Neural-network predictions (not simulated directly):

When amorphous In7Si4Te89 is calculated with ML-r²SCAN+rVV10 (remark: a learned potential made the glass), the formation energy is 0.04 eV/atom. When Pt3Sn(111) on ZrO2(100) (polar orthorhombic hafnia structure) is calculated with ML-r²SCAN+rVV10 with HSE06 band edges, the φ_Bn is 1.85 eV. We ran ML-r²SCAN+rVV10 on tetragonal strontium disulfide (100) with a hexagonal molybdenum diselenide (0001) overlayer, lattice match 4 (remark: this method failed a lab check) and found that its work of separation W_sep is 0.36 J m-2. We ran ML-HSE06 on C4H4N2NiO10P4 [Cmcm] and found that its predicted band gap E_g is 4.93 eV. We ran ML-r²SCAN on Ir10ScVW8 [P6/mmm] and found that its plasma energy ħω_p is 3.89 eV. We ran ML-r²SCAN on amorphous Zr33Sb29S38 (remark: a learned potential made the glass) and found that its low-frequency dielectric constant is 26.3. We ran ML-r²SCAN on HfLi3S8Sc3 [R-3m] and found that its average electron effective mass is 0.64 m₀. When niobium-germanium-selenium-sulfur glass (42 at.% Nb, 5 at.% Ge, 40 at.% Se and 13 at.% S) is calculated with ML-r²SCAN+rVV10 (remark: a learned potential made the glass), the mass per unit volume is 5.77 g cm⁻³. When Al3Ge3S7Te4Ti [C2/c] (at T = 300 K) is calculated with ML-r²SCAN+rVV10, the lattice thermal conductivity κ_l in the absence of isotopic disorder is 2.82 W/m·K. When the Sn–Ag antisite pair in Ag5Sn3 [Pbam] (charge: 0) is calculated with ML-r²SCAN, the site-exchange energy for two neighboring atoms is 0.51 eV. When GaPO4 [C2221] is calculated with ML-r²SCAN, the hole effective mass m_h* is 5.2 m₀. When hexagonal magnesium(10-10)/rhombohedral MgPdF6(01-12) is calculated with ML-r²SCAN+rVV10 with HSE06 band edges (remark: this method failed a lab check), the φ_Bn is 0.84 eV. When Pt on the Si site in AsPSiZn [Cc] is calculated with ML-DD-RSH-CAM (remark: further charges may be stable), the (+/0) donor level above the valence band is 0.40 eV. When MnOS3Sr2 [P1] is calculated with ML-r²SCAN, the hole effective mass m_h* is 2.41 m₀. We ran ML-r²SCAN on N solute in Ta at 500 K and found that its grain-boundary segregation free energy ΔG_seg is -1.33 eV. We ran ML-RPBE on a (10-1)-oriented surface of Al3GaSr4 [P21/m] and found that its RPBE E_ad(OH) is -1.85 eV.